Neural-network predictions for real and hypothetical materials (not first-principles results).

We ran ML-DFT-r2SCAN on SrNi3Sn3H12Pt (P-6m2) and found that its Young's modulus of elasticity is 72 GPa.
When TlRb4Br5 (I4) is calculated with ML-r²SCAN+rVV10, the volume is 39.3 Å^3/atom.